# Properties predicted by machine learning for materials that may not exist

Crystal  Space group  Case  Method  Remark  Result
3C-SiC(110)–LaSn3 interface  -  -  ML-r2SCAN with HSE06 band edges  this method failed a lab check  electron Schottky barrier 0.7 eV
hexagonal HgZr2Se(0001) surface  P63/mmc  -  ML-DFT (r2SCAN)  -  E_surf 1.2 J/m2
orthorhombic Pt2TeO6  Pbcn  -  ML-hybrid DFT (HSE06)  -  static k value 14
amorphous SiO2 with a crystalline PtTa metal gate  -  -  ML-DFT (r2SCAN)  a learned potential made the glass  work per unit area to separate the interface without relaxation 2.0 J/m2
amorphous Al47Hf27Sr26 oxide  -  -  ML-r2SCAN+rVV10  a learned potential made the glass  elastic modulus (E) 102 GPa
stack of two TaCo2Te2 monolayers  -  -  ML-r2SCAN+rVV10  this method failed a lab check  separation work 0.38 J/m2
monoclinic Si2S3  C2  -  ML-r2SCAN+D4  -  estimated bandgap energy 2.5 eV
β-AlGaO3/β-Ga2O3 heterojunction grown on β-Al0.25In0.25Ga1.5O3(010)  -  -  an ML model of a dielectric-dependent hybrid + SOC  this method failed a lab check  conduction band step from the first layer to the second layer -1.0 eV
monoclinic Au4Ag2Pt3(001) surface  C2/m  -  ML-RPBE  -  DFT-RPBE OH adsorption energy 1.1 eV
monoclinic V2BaCu2O8  P21/c  -  ML-DFT (r2SCAN)  -  electron effective mass m* 19 m_0
triclinic KPrSe2O8  P-1  point defect V_O  ML-r2SCAN with HSE06 band edges  further charges may be stable; 4f levels left out  (+/0) charge transition level above the VBM 1.5 eV
HfAlBOxNy glass (Hf:Al:B = 43:36:21, O:N = 81:19)  -  -  ML-r2SCAN+rVV10  a learned potential made the glass  elastic modulus (E) 143 GPa
Ga14Ge31Sb13Se42 glass  -  -  an ML model of a learned potential  -  mass density 4.9 g cm⁻³
cubic CdSe(110) on Au(100)  -  -  ML-r2SCAN+rVV10  this method failed a lab check  interface separation energy 1.1 J/m2
Be3AlPTe3  Pmc21  (100) surface  ML-DFT (r2SCAN)  -  IP 5.5 eV
orthorhombic Zn8Rh2Ni  Immm  -  ML-DFT (r2SCAN)  -  estimated bandgap energy 0.0 eV
rhombohedral Sb  R-3m  dilute Y impurity  ML-r2SCAN+rVV10  -  solution energy E_sol (elemental solute reference) -1.1 eV
amorphous Mg0.7Ta0.3O1.45 deposited on 1L WS2  -  -  ML-r2SCAN with hybrid band edges  a learned potential made the glass; this method failed a lab check  ΔE_c (insulator relative to the semiconductor) 2.4 eV
Pt(001) coating on Li2SiO3(100)  -  -  ML-r2SCAN+rVV10  this method failed a lab check  work of interfacial separation per unit area 0.7 J/m2
monoclinic Nb3BiO9  C2/c  -  ML-DFT (r2SCAN)  -  static k value 42
orthorhombic NiVGe(210) surface  Pnma  -  an ML model of the study of adsorption in HSE06 (starting from r2SCAN's structures)  -  energy of sulfur adsorption with the Heyd–Scuseria–Ernzerhof (HSE06) functional -1.9 eV
tetragonal Ni2YGe2  I4/mmm  -  ML-DFT (r2SCAN)  -  Drude plasma frequency 5.0 eV
amorphous Zr40Se40Ba20 oxide  -  -  ML-r2SCAN with HSE06's shift  a learned potential made the glass; this method failed a lab check  estimated Tauc-plot optical bandgap 4.8 eV
TaS2(0001)/BaSnO3(100)  -  -  ML-r2SCAN+rVV10 with HSE06 band edges  this method failed a lab check  electron Schottky barrier 1.7 eV
Hf0.84B0.16O1.92 glass  -  -  ML-DFT (r2SCAN)  a learned potential made the glass  zero-frequency dielectric constant 17
Pnma LaLuO3(100) on P-4m2 CdZnTe2(100) [zincblende (110)]  -  -  ML-r2SCAN+rVV10  this method failed a lab check  interface separation energy 0.8 J/m2
tetragonal FeF5  I4/m  point defect Sn_Fe  ML-hybrid DFT (HSE06)  further charges may be stable  (+/0) charge transition level above the VBM 1.8 eV
rhombohedral TaAgKSO6  R3m  -  ML-DFT (r2SCAN)  -  ΔH_f -1.9 eV atom⁻¹
AlLaSiOxNy glass (Al:La:Si = 39:33:28, O:N = 68:32)  -  -  ML-r2SCAN+rVV10  a learned potential made the glass  mass density 4.4 g cm⁻³
In0.8125Al0.125Ga0.0625Sb/InSb heterojunction grown on In0.875Ga0.125Sb(001)  -  -  ML-HSE06 + SOC  this method failed a lab check  conduction band step from the first layer to the second layer -0.1 eV
triclinic AuCuF6  P-1  -  ML-DFT (r2SCAN)  -  effective mass (holes) 1.8 m_0
monoclinic RuLaGeSi  P21/m  -  ML-DFT (r2SCAN)  -  modulus of elasticity in shear 56 GPa